formula; symmetry; method; reflectivity (550 nm) [%]
ordered Ta0.5Nb1.5In3Ag3; Cc, no. 9; ML-r2SCAN; 54.5
Ba2SbTe6; Ama2, no. 40; ML-r2SCAN+rVV10; 36.6
Al7Au3Ce; R-3c, no. 167; ML-r2SCAN; 57.2
Te4Rh9S2; Cmcm, no. 63; ML-r2SCAN; 55.6
CuPdCo2; Fm-3m, no. 225; ML-r2SCAN; 64.3
Nb3AlBa4O12; Im-3m, no. 229; ML-r2SCAN; 7.7
Rh5Tc3Re2O20; I4/m, no. 87; ML-r2SCAN; 31.0
ordered Hf0.75Ti0.25As; P3m1, no. 156; ML-r2SCAN; 46.7
Ho4Zn3Ge; R-3m; ML-r2SCAN; 52.9
Ag8Zn5ScMg5Y; Cmmm, no. 65; ML-r2SCAN; 68.8
Y14Co7Ge3P21Ir28W4; Amm2, no. 38; ML-r2SCAN; 47.6
BiAuMg2; P4/mmm, no. 123; ML-r2SCAN; 77.9
YSc3Hf2N6; C2/m; ML-r2SCAN; 8.7
GaTiCu2; P4/mmm, no. 123; ML-r2SCAN; 42.8
Hf2TiGaSi2; Pnma; ML-r2SCAN; 49.1
Na3Pu2HfSe6; C2/m; ML-r2SCAN+rVV10; 21.1
La2Zr2Si2Mo5Rh2; P-42m; ML-r2SCAN; 56.5
PdZrS2; Amm2; ML-r2SCAN+rVV10; 39.2
ordered RhSn0.25Ge0.75; Pm, no. 6; ML-r2SCAN; 51.2
In2Cu3Sn2Pt3; P21/m; ML-r2SCAN; 60.7
Ca3Ga3Ag2BW4; Cmmm, no. 65; ML-r2SCAN; 52.2
Zn4AuAg3Y2; P-4m2, no. 115; ML-r2SCAN; 69.3
BaCa2Ag; P4/mmm; ML-r2SCAN; 61.9
Re9Sc6P2C4; C2/m, no. 12; ML-r2SCAN; 50.3